Calculated results with some random noise added

{"formula": "HfO2", "sg": "Pca21", "case": "Zr on Hf's site next to a vacancy of Hf", "xc": "approximate HSE06 hybrid DFT", "remark": "Zr_Hf–v_Hf(-4) may not be converged; Zr_Hf–v_Hf can rearrange into a lower defect; v_Hf(-4) may not be converged; v_Hf can rearrange into a lower defect", "binding energy (positive if they attract) (Fermi level at mid-gap) [eV]": -0.02}
{"formula": "4H-SiC", "sg": "P63mc", "case": "Ge on Si's site next to interstitial O", "xc": "approximate HSE06 hybrid DFT", "binding energy (positive if they attract) (Ge_Si(0) + O_i(+1) → Ge_Si–O_i(+1)) [eV]": -0.09}